These calculated values have been blurred a little, so none is exact

As on Si's site next to Be on Si's site in 4H-SiC (P63mc) was studied in approximate HSE06, where its binding energy with the Fermi level at mid-gap equals 0.82 eV.

The Ga_Hf-La_Hf pair in Hf0.5Zr0.5O2 in hafnia's polar orthorhombic form, with Hf and Zr in alternate (001) planes was studied in approximate HSE06, where its complex binding energy with E_F at mid-gap equals 0.33 eV.

Within approximate HSE06, the In_Hf-Zr_Hf pair in monoclinic HfO2 is found to have a fixed-charge binding energy for In_Hf(0) + Zr_Hf(0) → In_Hf–Zr_Hf(0) of 0 eV.

A N_O substitution beside Al replacing a Si atom in α-quartz SiO2 was studied in approximate HSE06 (remark: the host may rearrange around Al_Si–N_O(+2)), where its complex binding energy, Al_Si(+1) + N_O(+1) → Al_Si–N_O(+2) equals 2.33 eV.

Within approximate HSE06, a C atom occupying a Si site next to N substituting for Si in silicon is found to have an equilibrium binding energy at mid-gap of 0.59 eV.

Within approximate HSE06, Mg on Ga's site next to N on O's site in beta-Ga2O3 (C2/m) is found to have a binding energy with the Fermi level at the conduction band's bottom of -1.26 eV.

Within approximate HSE06, a nearest-neighbor pair of zinc replacing a tin atom and substitutional tantalum on the tin sublattice in rutile SnO2 is found to have a fixed-charge binding energy for Ta_Sn(+1) + Zn_Sn(-2) → Ta_Sn–Zn_Sn(-1) of 1.43 eV.